Surrogate-model predictions

Q: What does estimated r²SCAN+rVV10 give for Pm-3m Rb3AuO(100) on I41/a BaMoO4(001)?
A: The work of separation is 0.68 J/m².

Task: estimate the estimated r²SCAN+rVV10 result for P21/c Ca3WO6(010) on F-43m GaP(110).
Answer: work of separation 1.36 J/m²